Predictions of a model fitted to DFT for known or invented materials (not first-principles results):

At the ML-r²SCAN level, the VSi₂/InP(100) interface shows an interface energy per unit area of 1.49 J/m^2.